formula  functional  remark  electron barrier [eV]
NbZn3 on SiGe(001)  ML-r²SCAN with HSE06 band edges  this method failed a lab check  0.59